Rough figures, taken from calculations and perturbed at random.

Approximate HSE06 puts the valence band offset (Si0.5Ge0.5 less Si) for the interface between the Si$_{0.5}$Ge$_{0.5}$ film and the Si(001) substrate (remark: the alloy is an ordered stand-in) at 0.55 eV.
If you need the migration barrier (in all three dimensions) for Br$_\text{i}$ migration in rutile germanium(IV) oxide (-1 charge state), approximate r²SCAN gives about 0.78 eV.
With exchange and correlation described by approximate HSE06, the binding energy (positive if they attract) (Mg_Si(0) + Ti_Si(0) + h⁺ → Mg_Si–Ti_Si(+1)) for Mg on Si's site next to Ti on Si's site in beta-Si3N4 (P63/m) (remark: the host may rearrange around Mg_Si–Ti_Si(+1)) is about 1.05 eV.
Entry for Pb in place of Si at the interface of GaP on Si(001) (1.69×10¹⁴ per cm²): approximate r²SCAN energy relative to the main interface site (in place of Si, in the third atomic layer of Si) = 0.03 eV.
For reference, the approximate r²SCAN segregation energy (from the interior of Si0.75Ge0.25) for Be_Ge or Be_Si at the Si$_{0.75}$Ge$_{0.25}$/Si(110) interface (at a coverage of 1.19 × 10¹⁴ atoms cm⁻²) (remark: the alloy is an ordered stand-in) is -0.02 eV.
System: the Si$_\text{In}$–N$_\text{O}$ center in cubic diindium trioxide (remark: N_O–Si_In(+5) has rearranged away from the named sites; N_O–Si_In(+5) may not be converged; the host may rearrange around N_O–Si_In(+5)); functional: approximate r²SCAN; transition level above valence band (+5/+4): -0.22 eV.
For an amorphous Ti$_{0.50}$Si$_{0.50}$ contact on Si (sample 3) with Al in place of the Si atom at site 1 in the film (adjacent to 4 Ti and 3 Si), we find the approximate HSE06+SOC shift of the electron barrier to be about 0.01 eV.
The value we adopt for the approximate HSE06 binding energy (positive if they attract) (C_O(+1) + Sr_Hf(-2) → C_O–Sr_Hf(-1)) of the Sr$_\text{Hf}$–C$_\text{O}$ center in ferroelectric orthorhombic hafnium(IV) oxide is 1.23 eV.
At the approximate r²SCAN level, the metastable transition level above valence band (+2/+1) for C on O's site next to S on O's site in beta-Ga2O3 (C2/m) is about 1.16 eV.
Method: approximate HSE06; property: shift of the band offsets (Si0.5Ge0.5 less Si); structure: C in place of Ge or Si at the interface of Si0.5Ge0.5 on Si(001) (1.69×10¹⁴ per cm²) (remark: the alloy is an ordered stand-in); value: -0.02 eV.
